Throughout this document, values are a machine-learned model's estimates of what the named functional would produce, not calculations or measurements. Some random noise has been added.

If estimated HSE06 is used for interstitial vanadium and interstitial Zr in adjacent positions in the HfSiO4 (I41/amd) lattice, the resulting pair binding energy (energy of the isolated neutral defects minus that of the neutral pair) is about 0.7 eV.
The estimated HSE06 number for the pair binding strength (energy by which the neutral pair lies below its separate neutral constituents) of the nearest-neighbour configuration of the Zn interstitial and a single S atom replacing C in SiC (P63mc) is about 0.5 eV.
The estimated HSE06 defect-defect binding energy for the first-neighbour pair formed by the Cd_Ga substitutional defect and a single Cd atom replacing Ga in GaN (P63mc) (remark: all defects neutral) is 1.05 eV.
Estimated HSE06 puts the defect-pair binding energy for the 1NN complex of an extra vanadium atom between lattice sites with the Ti_i defect in MgO (Fm-3m) (remark: all defects neutral) at 4.6 eV.
For one Al atom in an interstitial position in the first coordination shell of the Fe interstitial in CdTe (F-43m), estimated HSE06 gives the association energy (energy released on pairing, with all species neutral) as 2.0 eV.
Our estimated HSE06 estimate of the neutral-pair binding energy for 3C-SiC containing the Ta-on-Si substitution and Sb at a site normally held by C as nearest neighbours is 0.0 eV.
The estimated HSE06 result for the association energy (energy released on pairing, with all species neutral) of a defect pair in rutile SnO2 with one Ti atom in place of a host Sn atom next to interstitial Cl is 1.28 eV.
For the nearest-neighbour configuration of the Mg_Be substitutional defect and Cr at an interstitial site in wurtzite BeO (remark: all defects neutral), we find the estimated HSE06 pair binding energy to be about 1.1 eV.
For the O monovacancy in the first coordination shell of substitutional N on the O site in Y2O3 (Ia-3), the estimated HSE06 pair binding strength (energy by which the neutral pair lies below its separate neutral constituents) is about 3.5 eV.
The short answer is that the estimated HSE06 pair binding energy (energy of the isolated neutral defects minus that of the neutral pair) for Bi occupying one P site paired with C on the In sublattice at nearest-neighbour distance in zinc-blende InP is 0.76 eV.
At the estimated HSE06 level, the defect binding energy (pair and separate parts all uncharged, positive means bound) for a pair of adjacent defects in AlN (P63mc) comprising interstitial C and W on the Al sublattice is about 2.02 eV.
Entry for the S_i defect as a nearest neighbour of substitutional H on the O site in tetragonal SrTiO3: estimated HSE06 neutral complex binding energy = 3.2 eV.
Checked the estimated HSE06 defect binding energy (pair and separate parts all uncharged, positive means bound) for an interstitial B atom as a nearest neighbour of a vacancy left by a missing Te atom in zinc-blende CdTe and got 2.43 eV.
